Crystal & Space group & Method & Density of states at the Fermi energy including spin-orbit interaction [per eV per atom] \\
\hline
Ca3Au4Mg2Ga2 & P-3m1 & ML-DFT-r2SCAN & 0.491 \\